Rough figures, taken from calculations and perturbed at random

{"formula": "monoclinic HfO2", "sg": "P21/c", "case": "Nb on Hf's site next to a vacancy of Hf", "xc": "approximate DFT-HSE06", "remark": "the host may rearrange around Nb_Hf–v_Hf(+1); Nb_Hf–v_Hf can rearrange into a lower defect; the host may rearrange around v_Hf(0)", "binding energy (positive if they attract) (Nb_Hf(+1) + v_Hf(0) → Nb_Hf–v_Hf(+1)) [eV]": 0.24}
{"formula": "4H-SiC", "sg": "P63mc", "case": "B on C's site next to Ge on Si's site", "xc": "approximate DFT-HSE06", "binding energy (positive if they attract) (B_C(-1) + Ge_Si(0) → B_C–Ge_Si(-1)) [eV]": 0.09}
{"formula": "alpha-quartz SiO2", "sg": "P3221", "case": "As on Si's site next to F on O's site", "xc": "approximate DFT-HSE06", "remark": "the host may rearrange around F_O(0)", "binding energy (positive if they attract) (between neutral defects) [eV]": 4.84}
{"formula": "rhombohedral LaAlO3", "sg": "R-3c", "case": "F on O's site next to a vacancy of La", "xc": "approximate DFT-HSE06", "transition level above valence band (+2/+1) [eV]": -0.25}
{"formula": "bixbyite In2O3", "case": "Mg-vacancy pair (Mg_In–v_O)", "xc": "approximate DFT-HSE06", "binding energy (positive if they attract) (between neutral defects) [eV]": 3.7}
{"formula": "2H-WS2", "case": "O-vacancy pair (O_S–v_S)", "xc": "approximate DFT-HSE06", "binding energy (positive if they attract) (O_S(0) + v_S(-1) → O_S–v_S(-1)) [eV]": -0.06}
{"formula": "GaN", "case": "F-In pair (F_N–In_Ga)", "xc": "approximate DFT-HSE06", "binding energy (positive if they attract) (F_N(0) + In_Ga(0) → F_N–In_Ga(0)) [eV]": 0.64}
{"formula": "Si", "case": "C-Cl pair (C_Si–Cl_i)", "xc": "approximate DFT-HSE06", "remark": "the host may rearrange around C_Si–Cl_i(0)", "transition level above valence band (0/-1) [eV]": 1.02}